Machine-learned estimates follow: all values approximate what the named method would give, and none is a calculation or measurement. Some random noise has been added.

The surrogate HSE06 value of the total association energy (energy released when the vacancy and all dopants come together, all species neutral) for a dopant-vacancy complex of composition Mg3BiV in Si (Fd-3m) is 7.0 eV.
Surrogate HSE06 pairing energy (isolated neutral defects minus neutral pair, positive if bound) for silicon containing the W_i defect and a single Ru atom replacing Si as nearest neighbours: 1.9 eV.
This section concerns As occupying one Si site at the interface that Si(001) forms with amorphous Si0.9Ge0.1O2 (remark: an idealized interface; a learned potential made the glass), whose segregation energy per atom (most stable interface position minus a position inside the semiconductor) in surrogate r2SCAN is -0.64 eV.
For the binding energy (neutral pair relative to its separate neutral parts, positive if bound) of bulk 2H-WSe2 containing H on the Se sublattice and interstitial Hf as nearest neighbours, surrogate HSE06 yields 2.2 eV.
Surrogate r2SCAN | Bi on the Si sublattice at the junction of amorphous Sc0.8Y0.2O1.5 and Si(001) (remark: an idealized interface; a learned potential made the glass) | segregation energy (dopant energy at the best interface site minus that inside the semiconductor) | about -0.4 eV
Within surrogate r2SCAN+rVV10, the film-substrate work of separation (including relaxation, with the impurity remaining on the surface where it is more stable) for an interface holding 1.3e15 atoms/cm² of O between Nb(110) and HfSi2(111) (C49 structure) (remark: this method has passed no lab check, and failed one on pairs that react) comes to 1.2 J/m2.
Modelling one Nb atom in an interstitial position at an interface site in the CaAg (relaxed from COD 1509163)/Ge(001) stack (remark: an idealized interface) with surrogate r2SCAN, one finds that the segregation energy (dopant energy at the best interface site minus that inside the semiconductor) is -2.54 eV.
The surrogate HSE06 interstitial trapping energy (energy before capture minus energy after, neutral charge states throughout) for one Pt atom in an interstitial position trapped by a vacancy with one C on neighbouring lattice sites in germanium is 4.5 eV.
